Approximate values from a learned model (not simulated directly):

Task: estimate the ML-r²SCAN result for lutetium tantalate (Fm-3).
Answer: lattice contribution to the thermal conductivity at 300 K (directional average, single isotope per element, r2SCAN + BTE) 4.5 W/m·K

Task: estimate the ML-r²SCAN result for Ca3In2N4 (Pnna).
Answer: lattice contribution to the thermal conductivity at 300 K (directional average, single isotope per element, r2SCAN + BTE) 2.68 W/m·K

Task: estimate the ML-r²SCAN+U result for MnRhSO4F (P-1) (at 300 K).
Answer: monoisotopic lattice thermal conductivity 3.3 W/m·K

Q: What does ML-r²SCAN+rVV10 give for CdCu2GeO4 (Pmn21)?
A: The lattice contribution to the thermal conductivity at 300 K (directional average, single isotope per element, r2SCAN + BTE) is 2.65 W/m·K.

Task: estimate the ML-r²SCAN result for Ti3Be2Cu16Sn2Se20 (P-1) (temperature: 300).
Answer: lattice contribution to the thermal conductivity at 300 K (directional average, single isotope per element, r2SCAN + BTE) 1.25 W/m·K

Task: estimate the ML-r²SCAN+rVV10 result for Tl2Se3 (P212121) (at 300 K).
Answer: monoisotopic lattice thermal conductivity 0.33 W/m·K

Q: What does ML-r²SCAN+rVV10 give for SnCs2As4 (Pnma) (temperature: 300)?
A: The lattice contribution to the thermal conductivity at 300 K (directional average, single isotope per element, r2SCAN + BTE) is 0.76 W/m·K.

Task: estimate the ML-r²SCAN+rVV10 result for Zn2SiTe4 (Pnma).
Answer: lattice contribution to the thermal conductivity at 300 K (directional average, single isotope per element, r2SCAN + BTE) 3.7 W/m·K